Machine-learning estimates, not calculations

monoclinic HfO2, nearest-neighbour pair of a single F interstitial and the Mo_Hf substitutional defect by estimated HSE06 (remark: shallow levels aren't counted) => 0/-1 ionization level above the VBM 3.54 eV
α-Al2O3, Cu on Al's site next to Mg on Al's site by ML-predicted HSE06 => binding energy (positive if they attract) (Cu_Al(+1) + Mg_Al(0) → Cu_Al–Mg_Al(+1)) 0.49 eV
4H-SiC (space group P63mc), nearest-neighbor pair of P at a C site and Cu at a C site by surrogate HSE06 => binding energy of the neutral pair 2.39 eV
hexagonal GaN, one Mn atom in place of a host Ga atom in the first coordination shell of Hf at a site normally held by Ga by estimated HSE06 => defect-pair binding energy for Hf_Ga(+1) + Mn_Ga(+1) → Hf_Ga–Mn_Ga(+2) -0.23 eV